Calculated results with some random noise added

{"compound": "m-hafnium dioxide", "system": "N–Li defect pair (N_O–Liᵢ)", "method": "approximate HSE06 hybrid DFT", "remark": "N_O–Li_i(+6) may not be converged; N_O–Li_i(+5) may not be converged", "transition level below conduction band (+6/+5) [eV]": 4.46}
{"compound": "ordered Hf₀.₅Zr₀.₅O₂", "space_group": "Pc, monoclinic", "system": "Mg–Sc defect pair (Mg_Hf–Sc_Hf), ordered alloy structure", "method": "approximate HSE06 hybrid DFT", "transition level below conduction band (-1/-3) [eV]": 3.69}
{"compound": "wurtzite AlN", "space_group": "P63mc", "system": "Ca on Al's site next to Ca on Al's site", "method": "approximate HSE06 hybrid DFT", "transition level below conduction band (+2/+1) [eV]": 5.34}
{"compound": "carbon", "space_group": "Fd-3m, cubic", "system": "Al–P defect pair (Al_C–P_C)", "method": "approximate HSE06 hybrid DFT", "transition level below conduction band (0/-2) [eV]": 0.05}